Estimates from a network trained on simulations for real and hypothetical materials.

## monoclinic Ba$_{3}$As$_{14}$(010) with a hexagonal Nb$_{2}$AlC(0001) overlayer
ML-r2SCAN+rVV10 with HSE06 band edges results
remark: this method failed a lab check
Schottky barrier height for electrons: 1.09 eV

## tetragonal RaUON$_{2}$ (space group P4/mmm)
ML-r2SCAN meta-GGA results
CBM effective mass: 4.8 m_e

## tetragonal La$_{5}$Yb$_{5}$In$_{2}$Ge$_{4}$ (space group I4/mcm)
ML-r2SCAN meta-GGA results
estimated band gap E$_{g}$: 0.00 eV

## Hf5Ge3 on AlAs(110)
ML-r2SCAN with HSE06 band edges results
remark: this method failed a lab check
Schottky barrier height for electrons: 0.68 eV

## orthorhombic RaSiSe (space group Pca2$_{1}$)
ML-r2SCAN meta-GGA results
high-frequency dielectric constant ε$_{∞}$: 7.38

## AsF5 (space group C2/c), (110) surface, from the bulk band edges
ML-HSE06 hybrid DFT results
valence band maximum below the vacuum level: 11.92 eV

## crystalline Ir$_{3}$Ag on top of a-ZrO$_{2}$, interfacial oxygen 4.5 nm⁻²
ML-r2SCAN meta-GGA results
remark: a learned potential made the glass; this method failed a lab check
effective metal work function: 5.50 eV

## orthorhombic Mg$_{3}$WN$_{4}$ (space group Pmn2$_{1}$), $\mathrm{V_{W}}$
ML-r2SCAN with HSE06 band edges results
remark: further charges may be stable
(0/-) thermodynamic transition level above the valence band edge: 3.37 eV

## monoclinic AlHfF$_{7}$ (space group P2$_{1}$)
ML-r2SCAN+U+rVV10 results
estimated band gap E$_{g}$: 7.34 eV

## tetragonal beryllium selenide (BeSe) (space group P4/nmm)
ML-r2SCAN+rVV10 results
effective mass of a hole (m*$_{h}$): 0.66 m_e

## tetragonal K$_{4}$Sr$_{5}$Cu$_{2}$SiO$_{10}$(101) (space group P4/nmm), from the bulk band edges
ML-r2SCAN meta-GGA results
valence band maximum below the vacuum level: 3.02 eV

## hexagonal YGa$_{2}$(0001) covered by D03 LaMg$_{3}$(111)
ML-r2SCAN+rVV10 results
remark: this method failed a lab check
ideal work of separation (W$_{sep}$): 2.59 J m⁻²

## Nb$_{2}$O$_{5}$-GeO$_{2}$-TiO$_{2}$ glass (23 mol% GeO$_{2}$ and 13.1 mol% TiO$_{2}$, balance Nb$_{2}$O$_{5}$)
ML-r2SCAN with HSE06's shift results
remark: a learned potential made the glass; this method failed a lab check
estimated E$_{g}$ (Tauc): 4.21 eV

## orthorhombic HfGeS$_{3}$ (space group Pnma), $\mathrm{Sb_{Ge}}$
ML-HSE06 hybrid DFT results
remark: further charges may be stable
(+/0) thermodynamic transition level above the valence band edge: 1.62 eV

## monoclinic BaGdBi (space group P2/m)
ML-r2SCAN+rVV10 results
shear modulus μ: 15.8 GPa

## cubic LuFe(111) (space group Pm-3m)
ML-r2SCAN meta-GGA results
electron work function: 3.17 eV

## Se$_{65}$Sb$_{27}$Ta$_{8}$ glass
ML-r2SCAN meta-GGA results
remark: a learned potential made the glass
ε(0): 24.1

## (Ho,In)O$_{x}$-inserted amorphous SiO$_{2}$/HfO$_{2}$ (inserted cations: 75% Ho, 25% In)
ML-r2SCAN meta-GGA results
remark: a learned potential made the glass; this method failed a lab check; the HfO2 is largely crystalline
ΔV$_{th}$: -0.281 V

## Bi7MoSi8O28 (space group P1), (11-1) surface
ML-r2SCAN meta-GGA results
E$_{surf}$: 0.75 J m⁻²

## amorphous Zn50Si22W22Sn6 oxide
ML-r2SCAN+rVV10 results
remark: a learned potential made the glass
elastic modulus: 66 GPa

## Cu(001) deposited on PbO(001)
ML-r2SCAN+rVV10 with HSE06 band edges results
Schottky barrier height for electrons: 0.65 eV

## orthorhombic ZrCrP (space group Pnma), one chromium and one zirconium atom with their lattice sites swapped, charge: 0
ML-r2SCAN meta-GGA results
formation energy of a pair of neighbouring anti-site defects: 2.56 eV

## Nb$_{0.62}$Ta$_{0.38}$O$_{2.5}$ glass
ML-r2SCAN+rVV10 results
remark: a learned potential made the glass
formation energy E$_{f}$: -2.90 eV/atom

## La$_{2}$O$_{3}$/HfO$_{2}$-doped SiO$_{2}$ glass (12.4 mol% La$_{2}$O$_{3}$ and 10.1 mol% HfO$_{2}$)
ML-r2SCAN meta-GGA results
remark: a learned potential made the glass
ε(0): 8.6